# ML estimates for known or invented materials

| crystal | functional | remark | Schottky barrier to the conduction band [eV] |
|---|---|---|---|
| RhSn–GaN(0001) interface | ML-r2SCAN with HSE06 band edges | this method failed a lab check | 0.83 |
| Ca–AlGaN₂(101̄0) interface | ML-r2SCAN with HSE06 band edges | this method failed a lab check | 1.99 |